Task: estimate the ML-r2SCAN result for a neutral vacant Mn site (Va_Mn) in post-spinel MgMn2O4 (No. 57) (Mn-rich chemical potentials).
Answer: formation energy 5.2 eV

Q: What does ML-r2SCAN give for a neutral vacant Ge site (Va_Ge) in Ge4PdS8Si4 (No. 25) (Ge-rich chemical potentials)?
A: The formation energy is 0.5 eV.